Surrogate-model predictions

ML-predicted r2SCAN+rVV10 gives BaSO4(100) covered by Al(111) (remark: this method failed a lab check: a work of adhesion's change between two substrates) a reversible work per unit area to separate the interface into two free surfaces of 0.62 J/m^2. ML-predicted r2SCAN+rVV10 predicts that a L12 HfIr3(100)/monoclinic MoO2(010) junction has a work per unit area to separate the interface into two free surfaces of 2.95 J/m^2. ML-predicted r2SCAN+rVV10 predicts that a WC-type ZrTe(11-20)/cubic SrTiO3(100) junction (remark: this method failed a lab check: work of separation) has a work per unit area to separate the interface into two free surfaces of 1.7 J/m^2. ML-predicted r2SCAN+rVV10 predicts that an orthorhombic YGe3(001)/hexagonal Zr3Al3C5(0001) junction has a work per unit area to separate the interface into two free surfaces of 2.15 J/m^2. ML-predicted r2SCAN+rVV10 gives HfSi2(101) covered by Cr(110) (remark: this method has passed no lab check, and failed one on pairs that react) a reversible work per unit area to separate the interface into two free surfaces of 3.61 J/m^2. ML-predicted r2SCAN+rVV10 gives I4/mcm Mo2B(101) on P63/mmc Ta2GaC(0001) a work per unit area to separate the interface into two free surfaces of 5.48 J/m^2. ML-predicted r2SCAN+rVV10 predicts that an orthorhombic ScSi(010)/hexagonal TiB2(10-12) junction has a work per unit area to separate the interface into two free surfaces of 2.61 J/m^2. ML-predicted r2SCAN+rVV10 gives a cubic TmAu(110)/tetragonal Ta3B2(100) junction a work per unit area to separate the interface into two free surfaces of 3.2 J/m^2. ML-predicted r2SCAN+rVV10 gives I-42d ZnCN2(100) on I-42d CaGeN2(101) a work per unit area to separate the interface into two free surfaces of 1.82 J/m^2. ML-predicted r2SCAN+rVV10 predicts that a cubic V3Sb(111)/monoclinic Ag2SiS3(10-1) junction (remark: this method failed a lab check: work of separation) has a work per unit area to separate the interface into two free surfaces of 2.15 J/m^2. ML-predicted r2SCAN+rVV10 predicts that Fm-3m Au(110) on Pnma TiSi(001) has a work per unit area to separate the interface into two free surfaces of 2.83 J/m^2. ML-predicted r2SCAN+rVV10 gives Pbcn W2C(010) on P63mc CdBr2(0001) (remark: this method failed a lab check: work of separation) a work per unit area to separate the interface into two free surfaces of 1.06 J/m^2. ML-predicted r2SCAN+rVV10 gives MoSi-terminated Mo3Si(001) covered by Cu(001) (remark: this method has passed no lab check, and failed one on pairs that react) a reversible work per unit area to separate the interface into two free surfaces of 3.4 J/m^2. ML-predicted r2SCAN+rVV10 gives a L10 NbIr(101)/hexagonal Pd2Si(0001) junction a work per unit area to separate the interface into two free surfaces of 3.59 J/m^2. ML-predicted r2SCAN+rVV10 gives an orthorhombic Cr3C2(100)/orthorhombic Bi2SiO5(100) junction (remark: this method failed a lab check: work of separation) a work per unit area to separate the interface into two free surfaces of 3.47 J/m^2. ML-predicted r2SCAN+rVV10 gives P42/mnm CoGa3(111) on Cmmm BiTi8O7(010) a work per unit area to separate the interface into two free surfaces of 1.61 J/m^2. ML-predicted r2SCAN+rVV10 predicts that P63/mmc Mo2GaC(0001) on Fd-3m ZrW2(111) has a work per unit area to separate the interface into two free surfaces of 6.45 J/m^2. ML-predicted r2SCAN+rVV10 gives an orthorhombic NiGe(001)/cubic YZn(100) junction a work per unit area to separate the interface into two free surfaces of 3.04 J/m^2. ML-predicted r2SCAN+rVV10 predicts that a monoclinic TaSe3(001)/orthorhombic antiperovskite Sr3SiO(100) junction (remark: this method failed a lab check: work of separation) has a work per unit area to separate the interface into two free surfaces of 1.47 J/m^2. ML-predicted r2SCAN+rVV10 predicts that a delafossite PtCoO2(0001)/orthorhombic Ba2ZnSb2(010) junction (remark: this method failed a lab check: work of separation) has a work per unit area to separate the interface into two free surfaces of 2.72 J/m^2. ML-predicted r2SCAN+rVV10 predicts that P63/mmc Ti3SiC2(0001) on P-1 CaGe2O5(010) (remark: this method failed a lab check: work of separation) has a work per unit area to separate the interface into two free surfaces of 2.66 J/m^2. ML-predicted r2SCAN+rVV10 gives an orthorhombic SrRuO3(010)/cubic ScAl3(100) junction a work per unit area to separate the interface into two free surfaces of 4.98 J/m^2. ML-predicted r2SCAN+rVV10 predicts that a cubic CsHgF3(100)/orthorhombic GeS(100) junction has a work per unit area to separate the interface into two free surfaces of 0.6 J/m^2. ML-predicted r2SCAN+rVV10 predicts that a β-Ta2N(10-10)/rhombohedral B(01-12) junction (remark: this method failed a lab check: work of separation) has a work per unit area to separate the interface into two free surfaces of 4.73 J/m^2.